## Mg1 Ni9 Ta2 (No. 123)
ML-r²SCAN results
plasma energy: 2.0 eV